* Ag4AuSi2 (P42/mnm), (001) surface: ML-DFT (r2SCAN) work function φ 4.47 eV
* Y3CeAs4Te8 (R-3m): ML-r2SCAN+rVV10 Drude plasma frequency 1.21 eV